The following values are all machine-learning estimates of the named functional's results, rather than calculations or measurements. Some random noise has been added.

For a single P atom replacing S with Bi on the S sublattice as its nearest neighbour in zinc-blende ZnS, the neutral binding energy (referenced to the two isolated neutral defects, positive if pairing is favoured) at the estimated HSE06 level of theory is 0.98 eV.
In this work, the binding energy (separated minus paired, all defects neutral) for a defect pair in bixbyite Y2O3 with interstitial O next to Bi at a site normally held by O at the estimated HSE06 level is 1.6 eV.
Property: binding energy (cost of moving the two defects far apart, all species neutral); system: one H atom in an interstitial position directly beside the Ag interstitial in BeO; estimated HSE06 value: 1.3 eV.
The value we adopt for the estimated HSE06 binding energy (separated minus paired, all defects neutral) of the Pd interstitial and C substituting for Sn in adjacent positions in the SnO2 lattice is about 3.22 eV.
Estimated HSE06 pair binding energy (neutral charge states, negative if unbound) for H at a site normally held by O and substitutional Re on the Ti site in adjacent positions in the TiO2 (P42/mnm) lattice: 0.2 eV.
We report the estimated HSE06 neutral complex binding energy for the nearest-neighbour pair of an interstitial Pd atom and the Cl_O substitutional defect in wurtzite ZnO as 0.23 eV.
Based on estimated HSE06, the pair binding energy (neutral charge states, negative if unbound) for a defect pair in SiC (P63mc) with the N_i defect next to Co on the Si sublattice is estimated at 1.9 eV.
In the estimated HSE06 description of one Cl atom in an interstitial position and one N atom in an interstitial position side by side in bulk 2H-WSe2, the pair binding energy (energy of the isolated neutral defects minus that of the neutral pair) is 0.29 eV.
The estimated HSE06 result for the defect-pair binding energy (all species neutral, positive for attraction) of the first-neighbour pair formed by an interstitial H atom and Cl occupying one O site in La2O3 (P-3m1) is 0.6 eV.
Modelling an added C atom on top of the layer and B substituting for Mo side by side in monolayer MoSe2 with estimated HSE06, one finds that the binding energy (separated minus paired, all defects neutral) is about 3.2 eV.
Our estimated HSE06 estimate of the pair dissociation energy (energy needed to split the neutral pair into isolated neutral defects) for the Te_N substitutional defect adjacent to an interstitial N atom in wurtzite AlN is 3.2 eV.
Estimated neutral-state binding energy for Ag at an interstitial site in the first coordination shell of La substituting for Ga in GaSb (F-43m) (estimated HSE06): about 1.84 eV.
Next is the Zr_i defect directly beside one Al atom in place of a host Ga atom in GaSb, where estimated HSE06 puts the binding energy (energy released when two neutral defects form a neutral pair) at about 0.4 eV.
When zinc-blende GaSb containing substitutional Cu on the Ga site and the Mo_i defect as nearest neighbours is treated with estimated HSE06, the binding energy (neutral pair relative to its separate neutral parts, positive if bound) is 1.9 eV.
With estimated HSE06, the binding energy (neutral pair relative to its separate neutral parts, positive if bound) for the first-neighbour pair formed by H occupying one O site and a single C atom replacing Zr in ZrSiO4 is about 1.0 eV.
For the neutral-pair binding energy for tetragonal SrTiO3 with F substituting for O sitting right next to Ta on the Ti sublattice, the estimated HSE06 value is about 0.7 eV.
The estimated HSE06 neutral-state binding energy for substitutional Au on the In site and Te at a site normally held by O in adjacent positions in the In2O3 (Ia-3) lattice is about 1.4 eV.
